Estimates for ideal, clean interfaces

F-43m AlSb(110) on Fd-3m La2Zr2O7(110) by ML-predicted r2SCAN+rVV10 → work of separation 0.85 J/m²
AlF3(10-14) [R-3c] with a Sr2PdO3(001) [Immm] overlayer by ML-predicted r2SCAN+rVV10 → work of separation 0.67 J/m²
Au(111) on an AlPO4(10−12) (berlinite structure) substrate by ML-predicted r2SCAN+rVV10 (remark: this method failed a lab check: a work of adhesion's change between two substrates) → work of separation 0.33 J/m²
Cmcm Hf3AlN(021) on I4/mcm Nb5Si3(100) by ML-predicted r2SCAN+rVV10 → work of separation 3.95 J/m²
BeO(0001)A [P6_3mc] with a TbHg(111) [Pm-3m] overlayer by ML-predicted r2SCAN+rVV10 (remark: this method failed a lab check: work of separation) → work of separation 2.25 J/m²
NbN(10-12) [P-6m2] with a ZrSi2(021) [Cmcm] overlayer by ML-predicted r2SCAN+rVV10 → work of separation 3.25 J/m²
W(110) [Im-3m] with an AlB2(10-12) [P6/mmm] overlayer by ML-predicted r2SCAN+rVV10 → work of separation 4.08 J/m²
Sc(0001) on a N-terminated Ti3AlN(111) (antiperovskite structure) substrate by ML-predicted r2SCAN+rVV10 (remark: this method has passed no lab check, and failed one on pairs that react) → work of separation 3.8 J/m²
Co2Si(001) [Pnma] with a TaB(010) [Cmcm] overlayer by ML-predicted r2SCAN+rVV10 → work of separation 5.13 J/m²
Fm-3m LiBr(100) on F-43m ScNiSb(100) by ML-predicted r2SCAN+rVV10 → work of separation 0.55 J/m²
MgAl2O4(100) [Fd-3m] with a BaZrO3(100) [Pm-3m] overlayer by ML-predicted r2SCAN+rVV10 → work of separation 2.05 J/m²
W(111) [Pm-3n] with an Ag(110) [Fm-3m] overlayer by ML-predicted r2SCAN+rVV10 → work of separation 3.29 J/m²